{"formula": "AgAsS2", "sg": "I-42d, tetragonal", "case": "sulfur vacancy defect", "xc": "ML-r2SCAN+rVV10 with HSE06 band edges", "remark": "further charges may be stable", "(0/1-) charge transition level above the VBM [eV]": 1.3}
{"formula": "Al3InS4", "sg": "P2/m, monoclinic", "case": "palladium atom occupying an indium lattice site", "xc": "ML-r2SCAN+rVV10 with HSE06 band edges", "remark": "further charges may be stable", "(0/1-) charge transition level above the VBM [eV]": 1.1}
{"formula": "Y4Zr3O12", "sg": "P1", "case": "Nb on Zr's site", "xc": "ML-r2SCAN with HSE06 band edges", "remark": "further charges may be stable", "(0/1-) charge transition level above the VBM [eV]": 4.7}
{"formula": "Ag2BeSnS4", "sg": "I-4", "case": "Li on Be's site", "xc": "ML-r2SCAN with HSE06 band edges", "remark": "further charges may be stable", "(0/1-) charge transition level above the VBM [eV]": 0.2}
{"formula": "BeMn2Si3", "sg": "I41md, tetragonal", "case": "aluminum atom occupying a silicon lattice site", "xc": "ML-r2SCAN with HSE06 band edges", "remark": "further charges may be stable", "(0/1-) charge transition level above the VBM [eV]": 0.1}
{"formula": "Y3O4Br", "sg": "Cmcm, orthorhombic", "case": "chlorine atom occupying an oxygen lattice site", "xc": "ML-HSE06", "remark": "further charges may be stable", "(0/1-) charge transition level above the VBM [eV]": 5.5}
{"formula": "SiB3", "sg": "Imma", "case": "Al on Si's site", "xc": "ML-HSE06", "remark": "further charges may be stable", "(0/1-) charge transition level above the VBM [eV]": 1.1}
{"formula": "AlInTe3", "sg": "Cc, monoclinic", "case": "magnesium atom occupying an indium lattice site", "xc": "ML-HSE06", "remark": "further charges may be stable", "(0/1-) charge transition level above the VBM [eV]": 0.1}
{"formula": "calcium titanosilicate", "sg": "C2/c, monoclinic", "case": "lithium atom occupying a calcium lattice site", "xc": "ML-r2SCAN with HSE06 band edges", "remark": "further charges may be stable", "(0/1-) charge transition level above the VBM [eV]": 1.2}
{"formula": "FeBe15S16", "sg": "I-43m, cubic", "case": "iron vacancy defect", "xc": "ML-HSE06", "remark": "further charges may be stable", "(0/1-) charge transition level above the VBM [eV]": 1.2}
{"formula": "niobium trisulphide", "sg": "P21/c, monoclinic", "case": "phosphorus atom occupying a sulfur lattice site", "xc": "ML-HSE06", "remark": "further charges may be stable", "(0/1-) charge transition level above the VBM [eV]": 0.9}
{"formula": "Mo2YRbO8", "sg": "Pbcn, orthorhombic", "case": "magnesium atom occupying an yttrium lattice site", "xc": "ML-HSE06", "remark": "further charges may be stable", "(0/1-) charge transition level above the VBM [eV]": 1.1}
{"formula": "CdP4", "sg": "P21/c", "case": "Si on P's site", "xc": "ML-HSE06", "remark": "further charges may be stable", "(0/1-) charge transition level above the VBM [eV]": 0.0}
{"formula": "InCuSb2S5", "sg": "Cmc21, orthorhombic", "case": "indium-on-copper antisite defect", "xc": "ML-HSE06", "remark": "further charges may be stable", "(0/1-) charge transition level above the VBM [eV]": 1.4}
{"formula": "ZnBaTe2O7", "sg": "Ama2, orthorhombic", "case": "fluorine atom occupying an oxygen lattice site", "xc": "ML-r2SCAN with HSE06 band edges", "remark": "further charges may be stable", "(0/1-) charge transition level above the VBM [eV]": 2.6}
{"formula": "Pb2PO4Cl", "sg": "P21/c, monoclinic", "case": "lead vacancy defect", "xc": "ML-HSE06", "remark": "further charges may be stable", "(0/1-) charge transition level above the VBM [eV]": 0.8}
{"formula": "Ge3P4", "sg": "P-43m, cubic", "case": "silicon atom occupying a phosphorus lattice site", "xc": "ML-DD-RSH-CAM", "remark": "further charges may be stable", "(0/1-) charge transition level above the VBM [eV]": 0.3}
{"formula": "TcBa2NaN4", "sg": "Pmmn, orthorhombic", "case": "nitrogen-on-barium antisite defect", "xc": "ML-HSE06", "remark": "further charges may be stable", "(0/1-) charge transition level above the VBM [eV]": 1.5}
{"formula": "magnesium selenide", "sg": "P63mc, hexagonal", "case": "nitrogen atom occupying a selenium lattice site", "xc": "ML-DD-RSH-CAM", "remark": "further charges may be stable", "(0/1-) charge transition level above the VBM [eV]": 1.3}
{"formula": "Sn4Lu2S11", "sg": "C2/c, monoclinic", "case": "tin-on-lutetium antisite defect", "xc": "ML-r2SCAN with HSE06 band edges", "remark": "further charges may be stable", "(0/1-) charge transition level above the VBM [eV]": 1.4}
{"formula": "Y2SrPO2N3", "sg": "Fmm2, orthorhombic", "case": "vanadium atom occupying a strontium lattice site", "xc": "ML-HSE06", "remark": "further charges may be stable", "(0/1-) charge transition level above the VBM [eV]": 2.7}
{"formula": "zinc indate", "sg": "Fd-3m, cubic", "case": "lithium atom occupying a zinc lattice site", "xc": "ML-DD-RSH-CAM", "remark": "further charges may be stable", "(0/1-) charge transition level above the VBM [eV]": 1.5}
{"formula": "Al2CdGeN4", "sg": "I-42m, tetragonal", "case": "nitrogen vacancy defect", "xc": "ML-r2SCAN with HSE06 band edges", "remark": "further charges may be stable", "(0/1-) charge transition level above the VBM [eV]": 3.5}
{"formula": "K3GePSe7", "sg": "P-1, triclinic", "case": "nitrogen atom occupying a selenium lattice site", "xc": "ML-HSE06", "remark": "further charges may be stable", "(0/1-) charge transition level above the VBM [eV]": 0.9}
{"formula": "BaMg2Sb2", "sg": "P-3m1", "case": "Tb on Mg's site", "xc": "ML-HSE06", "remark": "further charges may be stable; 4f levels left out", "(0/1-) charge transition level above the VBM [eV]": 1.6}
{"formula": "GdCdPO", "sg": "R-3m", "case": "Gd vacancy", "xc": "ML-HSE06", "remark": "further charges may be stable", "(0/1-) charge transition level above the VBM [eV]": 0.0}
{"formula": "AlGaAs2", "sg": "P-4m2", "case": "Ni on Ga's site", "xc": "ML-r2SCAN+rVV10 with HSE06 band edges", "remark": "further charges may be stable", "(0/1-) charge transition level above the VBM [eV]": 0.6}
{"formula": "Na42Zn6GeO29", "sg": "C2", "case": "interstitial O", "xc": "ML-r2SCAN with HSE06 band edges", "remark": "further charges may be stable", "(0/1-) charge transition level above the VBM [eV]": 2.2}
{"formula": "yttrium(III) oxide", "sg": "Pnma, orthorhombic", "case": "nitrogen atom occupying an oxygen lattice site", "xc": "ML-DD-RSH-CAM", "remark": "further charges may be stable", "(0/1-) charge transition level above the VBM [eV]": 3.1}
{"formula": "TaRhSr4O8", "sg": "Cmmm, orthorhombic", "case": "nitrogen atom occupying an oxygen lattice site", "xc": "ML-r2SCAN with HSE06 band edges", "remark": "further charges may be stable", "(0/1-) charge transition level above the VBM [eV]": 1.1}
{"formula": "W4GaV2AlO20", "sg": "P-4, tetragonal", "case": "oxygen vacancy defect", "xc": "ML-r2SCAN with HSE06 band edges", "remark": "further charges may be stable", "(0/1-) charge transition level above the VBM [eV]": 3.4}
{"formula": "GaNa3K6Sb4", "sg": "P63/mmc, hexagonal", "case": "magnesium atom occupying a gallium lattice site", "xc": "ML-r2SCAN+rVV10 with HSE06 band edges", "remark": "further charges may be stable", "(0/1-) charge transition level above the VBM [eV]": 0.6}